These calculated values have been blurred a little, so none is exact

Q: What does approximate HSE06 give for the N_O-N_O pair in monoclinic HfO2?
A: The distance of the +2/+1 level below the conduction band is 3.16 eV.

Task: estimate the approximate HSE06 result for substitutional scandium on the hafnium sublattice beside scandium at a hafnium site in HfZrO4 in Pc (an ordered alloy).
Answer: binding energy at E_F = mid-gap -0.02 eV

Q: What does approximate HSE06 give for N on the O sublattice paired with N substituting for O at nearest-neighbour distance in baddeleyite (ZrO2)?
A: The binding energy of the pair in charge state +4 is 2.97 eV.

Task: estimate the approximate HSE06 result for the nearest-neighbour pair of a single Al atom replacing B and substitutional Be on the B site in h-BN in P63/mmc (remark: some electrons of Al_B(-2) may be the host's own).
Answer: binding energy when E_F lies at the conduction band's bottom -0.63 eV

Q: What does approximate HSE06 give for the Cl_O-Zr_Al complex in α-Al2O3?
A: The position of the +1/0 level above the VBM is 6.07 eV.

Task: estimate the approximate HSE06 result for Au on Si's site next to interstitial Cr in diamond cubic Si.
Answer: binding energy (positive if they attract) (Au_Si(-1) + Cr_i(0) → Au_Si–Cr_i(-1)) 1.7 eV

Task: estimate the approximate r2SCAN result for F_O bound to a nearest-neighbour O vacancy, q = +3 in HfSiO4 in I41/amd (zircon-type) (remark: The guest and the vacancy have formal charges of one sign, so they may repel, and be kept together only by the definition; The r2SCAN search in 324 sites also met a path whose top is at only about 1.7 eV).
Answer: migration barrier (in all three dimensions) 2.26 eV

Q: What does approximate HSE06 give for substitutional In on the Ga site and the In_Ga substitutional defect side by side in β-Ga2O3?
A: The neutral-state association energy is 0.29 eV.